Estimated by a model fitted to DFT

formula	case	functional	remark	result
ferroelectric orthorhombic HfO₂	In_Hf–Si_Hf center	ML-predicted hybrid DFT (HSE06)	shallow levels aren't counted	(0/+) defect level above the top of the valence band 0.63 eV
θ-Al₂O₃	Ni_Al–Re_Al center	ML-hybrid DFT (HSE06)	shallow levels aren't counted	(+/2+) defect level above the top of the valence band 0.57 eV